Estimated by a model fitted to DFT

ML-r2SCAN predicts that Cu hopping between interstitial positions in ordered ferroelectric Hf0.5Zr0.5O2 (q = 0) has a migration barrier of 1.21 eV. estimated r2SCAN gives Pd hopping between interstitial positions in hexagonal lanthana (q = +2) a migration barrier of 1.49 eV.